Compound & Space group & Method & Resistivity at 300 K [μΩ cm] \\
\hline
SrFe4Y12 & Im-3 & ML-PBEsol with spin–orbit coupling & 198 \\
HfTi7N7 & Pm & ML-r2SCAN & 42 \\
Ca3N & R-3c & ML-PBEsol & 12 \\
MoCr2Pt8 & C2/m & ML-r2SCAN & 69 \\
Th3P4-type La3Te4 & - & ML-r2SCAN & 272 \\
Ge3InSe4 & I-42m & ML-PBEsol & 85 \\
PrAu2Sc3 & P6/mmm & ML-r2SCAN & 79 \\
TiWB2 & Amm2 & ML-PBEsol with spin–orbit coupling & 13 \\
CaBe2Ge2-type GdIr2Si2 & - & ML-PBEsol & 50 \\
YThPaAs4 & I2_12_12_1 & ML-PBEsol with spin–orbit coupling & 61 \\
CeHf11Zr9N5 & Cmmm & ML-r2SCAN & 60 \\
TiMoNi14 & P4/mmm & ML-PBEsol with spin–orbit coupling & 31 \\
Tb2Cu2F & P4/mbm & ML-r2SCAN & 73 \\
La3Se2S & P-3m1 & ML-PBEsol with spin–orbit coupling & 24 \\
ordered Ba0.5Sr0.5Al & Cmcm & ML-PBEsol with spin–orbit coupling & 83 \\
Y3Zr3Al2Ge2 & I4/mmm & ML-r2SCAN & 100 \\